These calculated values have been blurred a little, so none is exact.

Approximate HSE06+SOC predicts the electron barrier from the first layer into the second for Mg0.75Hg0.25Te/Hg0.6875Cd0.3125S0.0625Te0.9375 grown on CdTe(001) to be -1.11 eV.
The approximate r2SCAN meta-GGA data give the segregation energy (from the interior of Si0.25Ge0.75) for substitutional Se on Ge or Si sites at the Ge/Si0.25Ge0.75(001) interface (1.59×10¹⁴ atoms/cm²) (remark: the alloy is an ordered stand-in) as about 0.0 eV.
[approximate HSE06 hybrid DFT] The transition level above valence band (-1/-2) for a defect pair of a germanium-for-silicon substitution and a carbon-for-silicon substitution (Ge_Si–C_Si) in beta-Si3N4 (P63/m) is 4.0 eV.
With the approximate HSE06+SOC functional, the shift of the electron barrier for the boron impurity in an open-volume site of an amorphous Ti0.50(Si,Ge)0.50 contact film on Si0.5Ge0.5 (site 1, empty coordination shell, wide-cell sample 8) works out to about -0.04 eV.
System: AlAs0.3125P0.0625Sb0.625/Al0.5625Ga0.4375P0.1875Sb0.8125 grown on GaSb(001); functional: approximate HSE06+SOC; electron barrier from the first layer into the second: about 0.10 eV.
Method: approximate r2SCAN+rVV10 with HSE06 band edges; property: hole barrier from the lower sheet into the upper; structure: the SnSe2/TeO2 vdW heterojunction (remark: this method failed a lab check: barrier for holes); value: about 0.01 eV.
We report the approximate HSE06+SOC hole barrier from the first layer into the second for Hg0.1875Zn0.8125S0.375Te0.625/InP grown on InP(110) as about 0.28 eV.
Method: approximate HSE06 (Ansatz, on a learned potential's structure, coarse mesh); property: segregation energy per defect; structure: a Σ19(331) grain boundary in Rh with N in hole 1; value: about -0.8 eV.
Approximate r2SCAN (Ansatz, relaxing) | the Ir Σ3(111) grain boundary with P substituted at the loose site (3× supercell) | segregation energy per defect | -0.30 eV
The approximate HSE06 hybrid DFT result for the top of the highest hop in which the guest moves of v_Al-mediated Zr_Al diffusion in corundum Al2O3 (2- charge state) is 1.59 eV.
Property: segregation energy at the deepest site; system: Bi in Au at 750 K; approximate r2SCAN meta-GGA value: about -0.9 eV.
With the approximate r2SCAN meta-GGA functional, the free energy of segregation to grain boundaries for Sr dissolved in Co at 400 K works out to about -3.00 eV.
Estimated transition level above valence band (-2/-3) for a defect pair of a tantalum-for-hafnium substitution and a magnesium-for-hafnium substitution (Ta_Hf–Mg_Hf) in monoclinic HfO2 (approximate PBE0): about 6.13 eV.
